Machine-learning estimates, not calculations

According to estimated hybrid DFT (HSE06), Na on Sr's site next to Si on O's site in tetragonal SrTiO3 (I4/mcm) (remark: shallow levels aren't counted) has a transition level (-1/+1) above E_v of 2.45 eV.

At the ML-predicted hybrid DFT (HSE06) level, the (Zr(Ga)–Fe(i)) defect complex in beta-Ga2O3 (C2/m) shows a binding energy for Zr(Ga)^• + Fe(i)^• → (Zr(Ga)-Fe(i))^•• (energy cost of separating the pair) of -0.47 eV.

At the surrogate hybrid DFT (HSE06) level, C hopping between interstitial positions in ZrO2 (P42/nmc) (tetragonal, q = +4) shows a migration barrier of 1.48 eV.

According to ML-predicted hybrid DFT (HSE06), the (C(Hf)–Cu(i)) defect complex in baddeleyite-type HfO2 (remark: shallow levels aren't counted) has a transition level (-3/-1) above E_v of 4.61 eV.

According to ML-estimated hybrid DFT (HSE06), La on Ti's site next to interstitial F in rutile TiO2 (P42/mnm) has a binding energy for E_F at midgap (energy cost of separating the pair) of 0.33 eV.

At the surrogate hybrid DFT (HSE06) level, diffusion of the Sb(Si)-V(Si) complex in Si (Fd-3m) (diamond-cubic, q = -2) shows a migration barrier of 1.35 eV.

According to ML-predicted hybrid DFT (HSE06), the (P(N)–Fe(i)) defect complex in beta-Si3N4 (P63/m) has a binding energy for neutral pair from neutral constituents (energy cost of separating the pair) of 0.56 eV.

At the ML-predicted DFT (r2SCAN) level, S hopping between interstitial positions in YOF (R-3m) (rhombohedral, q = +2) shows a migration barrier of 1.54 eV.

At the surrogate hybrid DFT (HSE06) level, the (Na(Si)–Nb(Si)) defect complex in α-quartz SiO2 (P3221) (remark: shallow levels aren't counted) shows a triple acceptor level (-3/-2) above E_v of 7.12 eV.

According to ML-estimated hybrid DFT (HSE06), the (F(C)–O(C)) defect complex in 4H-SiC has a binding energy for F(C)^× + O(C)^× → (F(C)-O(C))^× (energy cost of separating the pair) of 1.57 eV.

At the ML-estimated DFT (r2SCAN) level, Se migration by the vacancy mechanism in MgO (Fm-3m) (rock-salt, on O's site, paired with a vacancy of O, charge +2) shows a migration barrier of 2.92 eV.

At the ML-predicted hybrid DFT (HSE06) level, the (Cl(P)–V(Ga)) defect complex in zinc-blende GaP shows a binding energy for Cl(P)^•• + V(Ga)′′′ → (Cl(P)-V(Ga))′ (energy cost of separating the pair) of 3.28 eV.